## Au2F8Mg (P21/c), Sc-on-Mg substitution (Sc_{Mg}), in the growth regime where the defect forms most readily
ML-r2SCAN with HSE06 band edges results
remark: further charges may be stable
E_form (EF at midgap): 0.92 eV

## O4SbSc (P21/c), Sb-on-Sc antisite defect (Sb_{Sc}), in the growth regime where the defect forms most readily
ML-r2SCAN with HSE06 band edges results
remark: further charges may be stable
E_form (EF at midgap): -0.63 eV

## ordered Sc0.25Al0.75N (Cm), Hf-on-Sc substitution (Hf_{Sc}), in the growth regime where the defect forms most readily
ML-r2SCAN with HSE06 band edges results
remark: further charges may be stable
E_form (EF at midgap): -0.41 eV

## TiO2 (Pbca), C on O's site
an ML model of the study of a defect (r2SCAN, against HSE06's band edges) results
remark: further charges may be stable
defect formation energy E_f (EF at midgap, most favorable chemical potentials): 1.26 eV

## CaMnNaO4 (Pnma), Ce-on-Na substitution (Ce_{Na}), in the growth regime where the defect forms most readily
ML-r2SCAN with HSE06 band edges results
remark: further charges may be stable
E_form (EF at midgap): 1.36 eV

## Bi2MgF12 (P-1), Si on Mg's site, in the growth that favours it most
ML-r2SCAN+rVV10 with HSE06 band edges results
remark: further charges may be stable
E_form (EF at midgap): 1.00 eV

## Ag2Si3 (Pbcn), Ag-site vacancy (V_{Ag}), in the growth regime where the defect forms most readily
ML-r2SCAN with HSE06 band edges results
remark: further charges may be stable
E_form (EF at midgap): 0.47 eV

## famatinite In0.25Ga0.75As, Cu-on-Ga substitution (Cu_{Ga})
an ML model of the study of a defect (r2SCAN, against HSE06's band edges, with one trapped carrier's self-interaction removed) results
remark: further charges may be stable
defect formation energy E_f (EF at midgap, most favorable chemical potentials): 0.81 eV

## In2O12Te3 (Pbcn), In-on-Te antisite defect (In_{Te}), in the growth regime where the defect forms most readily
ML-r2SCAN with HSE06 band edges results
remark: further charges may be stable
E_form (EF at midgap): 6.01 eV

## MgCoPt6O12 (Pmmm), O vacancy, in the growth that favours it most
ML-r2SCAN with HSE06 band edges results
remark: further charges may be stable
E_form (EF at midgap): 1.63 eV

## GST124 (R3m), C-on-Sb substitution (C_{Sb}), in the growth regime where the defect forms most readily
ML-r2SCAN+rVV10 with HSE06 band edges results
remark: further charges may be stable
E_form (EF at midgap): 2.33 eV

## S3Se2SnSr4 (Imm2), Tb-on-Sr substitution (Tb_{Sr}), in the growth regime where the defect forms most readily
ML-r2SCAN with HSE06 band edges results
remark: further charges may be stable
E_form (EF at midgap): 0.46 eV

## Ba2BiMgSb (Cmc21), Al-on-Sb substitution (Al_{Sb}), in the growth regime where the defect forms most readily
ML-r2SCAN+rVV10 with HSE06 band edges results
remark: further charges may be stable
E_form (EF at midgap): 1.72 eV

## Cd2SnSiP4 (I-4), Sb on Sn's site, in the growth that favours it most
ML-r2SCAN with HSE06 band edges results
remark: further charges may be stable
E_form (EF at midgap): 1.00 eV

## CdTe (P6422), Mn on Te's site, in the growth that favours it most
ML-r2SCAN+rVV10 with HSE06 band edges results
remark: further charges may be stable
E_form (EF at midgap): 1.50 eV

## CsErCdTe3 (Cmcm), Cl on Te's site, in the growth that favours it most
ML-r2SCAN+rVV10 with HSE06 band edges results
remark: further charges may be stable
E_form (EF at midgap): 1.01 eV